Learned estimates of DFT results (not calculations):

formula; space group; case; method; VBM depth below vacuum [eV]
ordered InTe0.5S0.5; P3m1, #156; (10-12) slab, from the bulk band edges; ML-DFT-HSE06; 5.26
CeO16Ti7; P2_1/c, #14; (30-2) slab, from the bulk band edges; ML-DFT-HSE06; 8.36
KGd(SO4)2·H2O; P2_1/c, #14; (110) slab, from the bulk band edges; ML-DFT-HSE06; 8.53
AgBr3Cl9Li3Pb4; Pnma, #62; (110) slab, from the bulk band edges; ML-r2SCAN+rVV10; 6.80
LuFeO3; Pnma; (100) surface, from the bulk band edges; ML-DFT-HSE06; 6.94
Au3CsS2; P-3m1, #164; (11-20) slab, from the bulk band edges; ML-DFT-HSE06; 5.44
Br13Cd3CuNa6Te; P-1, #2; (110) slab, from the bulk band edges; ML-r2SCAN+rVV10; 5.83
Ba2CrFeO5; P6_3/mmc, #194; (11-23) slab, from the bulk band edges; ML-r2SCAN+U; 3.92